{"compound": "La2NiZn intermetallic", "space_group": "#11", "system": "La_Zn + Zn_La antisite pair, charge: 0", "method": "ML-r²SCAN", "energy to exchange two nearby atoms [eV]": 1.65}
{"compound": "Ni2Mo3O8 (nickel molybdenum oxide)", "space_group": "#4", "system": "Ni_Mo + Mo_Ni antisite pair, charge: 0", "method": "ML-r²SCAN+U", "energy to exchange two nearby atoms [eV]": 1.72}
{"compound": "MgRuSi4", "space_group": "I4/mcm", "system": "Mg and Si on each other's sites, charge: 0", "method": "ML-r²SCAN", "energy to exchange two nearby atoms [eV]": 1.52}
{"compound": "HfNi3Ge2 (hafnium nickel germanide)", "space_group": "#12", "system": "Ge_Ni + Ni_Ge antisite pair, charge: 0", "method": "ML-r²SCAN", "energy to exchange two nearby atoms [eV]": 1.82}
{"compound": "Sc6Ga4Co3Ge3 (scandium gallium cobalt germanide)", "space_group": "#2", "system": "Ga_Sc + Sc_Ga antisite pair, charge: 0", "method": "ML-r²SCAN", "energy to exchange two nearby atoms [eV]": 1.87}
{"compound": "BaAu6Al", "space_group": "P4/mmm", "system": "Au and Al on each other's sites, charge: 0", "method": "ML-r²SCAN", "energy to exchange two nearby atoms [eV]": 0.32}
{"compound": "Y3Sc14In7Ru14 intermetallic", "space_group": "#164", "system": "Ru_Sc + Sc_Ru antisite pair, charge: 0", "method": "ML-r²SCAN", "energy to exchange two nearby atoms [eV]": 1.80}
{"compound": "Ti3W intermetallic", "space_group": "#225", "system": "Ti_W + W_Ti antisite pair, charge: 0", "method": "ML-r²SCAN", "energy to exchange two nearby atoms [eV]": -0.21}